ML-r2SCAN predicts that Fe12Ga6W7 (space group #62) has a plasma frequency of 1.65 eV.

ML-r2SCAN predicts that As3CoCu2 (space group #187) has a plasma frequency of 5.33 eV.

ML-r2SCAN predicts that SrCu2Si2 (space group I4/mmm) has a plasma frequency of 5.90 eV.

ML-r2SCAN predicts that Sc4SiTe3 (space group #139) has a plasma frequency of 3.39 eV.

ML-r2SCAN+rVV10 predicts that MnCoSe4 (space group P2/m) has a plasma frequency of 3.00 eV.

ML-r2SCAN+rVV10 predicts that AsTe (space group #225) has a plasma frequency of 9.91 eV.

ML-r2SCAN gives Ni2Sc3Zn (space group #123) a plasma frequency of 5.15 eV.

ML-r2SCAN predicts that Cu2MgPt (space group #119) has a plasma frequency of 6.86 eV.